ML estimates for known or invented materials (not simulated directly)

ML-r²SCAN run on IrCu3 (C2/m) finished: elastic constant (C11) = 323 GPa
ML-r²SCAN run on V4Mo3Al (P4/mmm) finished: elastic constant (C11) = 341 GPa
ML-r²SCAN run on AgBa3Al (I4mm) finished: elastic constant (C11) = 32 GPa
ML-r²SCAN+rVV10 run on HfTiSe4 (C2/m) finished: elastic constant (C11) = 49 GPa
ML-r²SCAN run on Rh3NiGa8 (R-3) finished: elastic constant (C11) = 189 GPa
ML-r²SCAN+U run on BaMnTeO6 (P312) finished: elastic constant (C11) = 216 GPa
ML-r²SCAN run on Fe3Ag2GePt6 (Pmmm) finished: elastic constant (C11) = 280 GPa
ML-r²SCAN run on CaRh3N (Pm-3m) finished: elastic constant (C11) = 293 GPa
ML-r²SCAN run on La3Y2In4CoNi11 (F-43m) finished: elastic constant (C11) = 157 GPa
ML-r²SCAN run on MgTi3NbCo2 (P4/nmm) finished: elastic constant (C11) = 203 GPa
ML-r²SCAN+U run on Al5(PS4)4 (P-1) finished: elastic constant (C11) = 63 GPa
ML-r²SCAN run on HfScCuNi (Pm) finished: elastic constant (C11) = 156 GPa